# Neural-network predictions for materials that may not exist

Task: estimate the ML-DFT-r2SCAN result for TeSnI6 (P-3m1, trigonal).
Answer: optical dielectric constant calculated with r2SCAN 6.97

Task: estimate the ML-DFT-HSE06 result for PdC4S4·2H2O (R-3, rhombohedral).
Answer: electronic dielectric constant 3.97